{"compound": "CsCaInS3", "space_group": "C2/c", "method": "ML-r²SCAN shifted to the HSE06 gap", "Δn(589 nm)": 0.078}
{"compound": "CaLaCuMg7", "space_group": "P4mm", "method": "ML-r2SCAN", "bulk modulus of elasticity [GPa]": 38}
{"compound": "Mg3Te2S", "space_group": "Cc", "method": "ML-r²SCAN+rVV10 and r²SCAN", "max. longitudinal piezo voltage constant g [mV m/N]": 77}
{"compound": "Sr9IrPb3AuO7", "space_group": "C2/m", "method": "ML-r²SCAN+rVV10", "universal anisotropy index (5G_V/GR + KV/KR − 6)": 0.63}